crystal, symmetry, theory, highest polar longitudinal optical phonon frequency [cm-1]
Be3Al2S6, C2/c, ML-r²SCAN+rVV10 and r²SCAN, 661
olivine-type LiCdAsO4, -, ML-r²SCAN, 897
AgCa2GaSe2S2, Cm, ML-r²SCAN+rVV10 and r²SCAN, 378
CrCu4Ge3Br4O4, R3m, ML-r²SCAN, 750